Surrogate-model predictions for known or invented materials.

Calculations on non-crystalline Al$_{0.87}$Ga$_{0.13}$O$_{1.186}$N$_{0.209}$ with ML-r2SCAN+rVV10 (remark: a learned potential made the glass) yield a Young modulus of 167 GPa.
Calculations on a (010)-oriented surface of Be$_{2}$MgSe$_{3}$ (space group No. 44) with ML-r2SCAN meta-GGA yield an E$_{surf}$ of 0.47 J/m^2.